These calculated values have been blurred a little, so none is exact.

Our approximate r2SCAN estimate of the segregation energy from bulk Si for Al in place of Ge or Si at the interface of Si on Si0.75Ge0.25(001) (0.83×10¹⁴ per cm²) (remark: the alloy is an ordered stand-in) is about -0.1 eV.
In approximate r2SCAN, the ΔE_seg (InAs bulk → interface) associated with interstitial H at the InAs/GaSb(001) interface (incorporated dose: 1.33x10^14 at/cm2) is -0.17 eV.
The segregation energy from bulk Ge that approximate r2SCAN assigns to Sn replacing Ge or Si at the interface between Ge and the Si(001) substrate (incorporated dose: 0.84x10^14 at/cm2) is about 0.11 eV.
Applied to As- or P-site N at the In₀.₅Al₀.₅As-on-InP(001) interface (incorporated dose: 1.43x10^14 at/cm2), approximate r2SCAN gives the ΔE_seg (InP bulk → interface) as about -0.4 eV.
The approximate r2SCAN data give the segregation energy from bulk Si for Li in an interfacial interstitial site of the GaP/Si(001) heterostructure (incorporated dose: 0.84x10^14 at/cm2) as about 0.00 eV.
The entry for Sn in place of Ga or In at the interface of In0.5Ga0.5P on GaAs(001) (1.56×10¹⁴ per cm²) records the approximate HSE06 ΔE_seg (GaAs bulk → interface) as -0.07 eV.
Our approximate r2SCAN estimate of the ΔE_seg (Al₀.₂₅Ga₀.₇₅As bulk → interface) for Cu as an interstitial at the interface of Al0.25Ga0.75As on GaAs(001) (0.78×10¹⁴ per cm²) is about -0.06 eV.
The approximate HSE06 ΔE_seg (AlAs bulk → interface) for C replacing As at the interface between AlAs and the GaAs(001) substrate (incorporated dose: 1.56x10^14 at/cm2) is about -0.2 eV.
The short answer is that the approximate HSE06 ΔE_seg (Al₀.₂₅Ga₀.₇₅N bulk → interface) for Bi replacing N at the interface between Al₀.₂₅Ga₀.₇₅N and the GaN(0001) substrate (incorporated dose: 2.85x10^14 at/cm2) is -0.46 eV.
For interstitial F at the AlAs/GaAs(001) interface (incorporated dose: 1.56x10^14 at/cm2), the ΔE_seg (AlAs bulk → interface) expected from approximate HSE06 is about -0.03 eV.
In the case of Al- or In-site Mg at the In₀.₅Al₀.₅As-on-InP(001) interface (incorporated dose: 0.72x10^14 at/cm2), the ΔE_seg (In₀.₅Al₀.₅As bulk → interface) from approximate r2SCAN is about 0.03 eV.
For the segregation energy from bulk Ge for H as an interstitial at the interface of GaAs on Ge(001) (1.55×10¹⁴ per cm²) (remark: another sort of site lies lower), the approximate r2SCAN value is -0.1 eV.
Going by approximate r2SCAN, the ΔE_seg (Si₀.₇₅Ge₀.₂₅ bulk → interface) for the Si-on-Si₀.₇₅Ge₀.₂₅(001) heterojunction with As incorporated on an interfacial Ge or Si lattice site (incorporated dose: 1.66x10^14 at/cm2) (remark: the alloy is an ordered stand-in) should be about -0.1 eV.
